Estimates, from a fitted model

Columns: ML-estimated cell parameter c [Å]; ML-estimated thermal conductivity [W/m·K]
I4/mmm TbHfGe = 9.62 9
I4/mcm Ni2Pt0.2Pd0.8 = 5.81 90
P6/mmm LuV6Sb6 = 6.15 2.9
P63mc YGeAg = 4.458 2.5
P4/n Ti9As5O5 = 7.16 3.8
P4/mmm Cr0.5Pt5.5P = 7.84 11
I4/m Tl10Hg3F16 = 6.45 0.56
P4/ncc TiSiP2Se9 = 10.72 1.2
R-3m SrFeCl6 = 14.03 1.3
P4/mcc Ti4CoSb = 3.987 7.4
P4/mbm Ho2SnGe2 = 5.37 11
R32 YbAl3B3.48Rh0.52O12 = 8.45 6.4
R-3m B2LuSi = 9.23 29
P-6m2 RbAu4Sn6 = 8.70 18
P312 BaCuIrO6 = 6.39 4.1
P63/mmc Hf2NSe = 11.38 23